These notes report only estimates from a machine-learned model of what the named methods would give, not calculations or measurements. Some random noise has been added.

Turning to a defect pair in zinc-blende InP with the Cu interstitial next to the Sc_i defect (remark: all defects neutral), the estimated HSE06 pair binding energy amounts to 0.6 eV.
Our estimated r2SCAN estimate of the segregation energy (energy change on moving the dopant from inside the semiconductor to its most stable interface site) for an interstitial Li atom at the Re/Ge(110) interface (remark: an idealized interface) is -0.92 eV.
For Pd at an interstitial site at the interface of Os on Si(001) (remark: an idealized interface), the best-site segregation energy at the estimated r2SCAN level of theory is -1.9 eV.
The value we adopt for the estimated r2SCAN+rVV10 relaxed interfacial work of separation of the Ir(111)/Al-ended Ti3AlC2(0001) (312 MAX structure) stack with O at a coverage of 1/3 ML between the layers (remark: this method has passed no lab check, and failed one on pairs that react) is 4.3 J/m2.
For a single Ru interstitial as a nearest neighbour of Pd on the Si sublattice in silicon, the estimated HSE06 defect-pair binding energy (all species neutral, positive for attraction) is 1.8 eV.
With the estimated HSE06 functional, the pairwise binding energy for a defect pair in monolayer WSe2 with the Ta adatom next to a single Cl adatom (remark: all defects neutral) works out to about 2.7 eV.
Modelling zinc-blende AlAs in which a vacancy on the Al sublattice has captured W at an interstitial site with estimated HSE06, one finds that the neutral binding energy (referenced to the two isolated neutral defects, positive if pairing is favoured) is 4.3 eV.
Modelling an extra Sc atom between lattice sites and a single Fe interstitial on neighbouring sites in bixbyite Sc2O3 with estimated HSE06, one finds that the binding energy (neutral pair relative to its separate neutral parts, positive if bound) is 0.30 eV.
Within the estimated r2SCAN approximation, the best-site segregation energy for the NiSi2 (fluorite type)/Si(110) interface with an extra Cr atom between lattice sites (remark: an idealized interface) takes the value about -2.1 eV.
When an overlayer of Ta(110) on rock salt-type TiN(110) with P at an areal density of 6.8 nm^-2 at the buried interface (remark: this method has passed no lab check, and failed one on pairs that react) is treated with estimated r2SCAN+rVV10, the relaxed work of separation (impurity left on the energetically preferred surface) is 2.1 J/m².
As for one Na atom in place of a host Ge atom and one Br atom in place of a host Ge atom on neighbouring sites in SiGe (F-43m), the pair dissociation energy (energy needed to split the neutral pair into isolated neutral defects) with estimated HSE06 comes out at 2.9 eV.
The table lists the estimated r2SCAN film-substrate work of separation (including relaxation, with the impurity remaining on the surface where it is more stable) for Ag(111) on NiGe(111) (MnP structure) with S at a coverage of 1 ML where the two meet (remark: not checked against measurements) as 0.6 J/m².
The estimated HSE06 number for the interstitial trapping energy (energy before capture minus energy after, neutral charge states throughout) of the Au_i defect trapped by a vacancy whose nearest neighbours include one Se in Si is 4.9 eV.
Q: What is the estimated HSE06 pairing energy (isolated neutral defects minus neutral pair, positive if bound) for a single Ag interstitial and Zr occupying one Ge site on neighbouring sites in germanium? A: about 1.9 eV.
